# ML estimates for real and hypothetical materials

With ML-r2SCAN meta-GGA, we obtain for a (1-10) slab of O16SiTi7 (P1) a surface formation energy of 1.01 J m⁻².
Calculations on a (131) slab of NbSiZn (Cmcm) with ML-r2SCAN meta-GGA yield a surface formation energy of 1.67 J m⁻².
Calculations on the (110) surface of Tc2PtCu (F-43m) with ML-r2SCAN meta-GGA yield a surface formation energy of 2.15 J m⁻².
Calculations on the (20-25) surface of Pd15Sb2 (R-3) with ML-r²SCAN+rVV10 yield a surface formation energy of 1.80 J m⁻².
With ML-DFT (PBEsol), we obtain for a (11-23) slab of ordered Sn0.25Ge0.5Si0.25 (R3m) a surface formation energy of 1.05 J m⁻².
Calculations on a (010) slab of Ga2InPt (Cmcm) with ML-r2SCAN meta-GGA yield a surface formation energy of 0.82 J m⁻².
Calculations on a (116) slab of Ge6Sb3SnZn (I-42d) with ML-r²SCAN+rVV10 yield a surface formation energy of 0.74 J m⁻².
Calculations on the (110) surface of RhSi2 (I4/mmm) with ML-r2SCAN meta-GGA yield a surface formation energy of 0.98 J m⁻².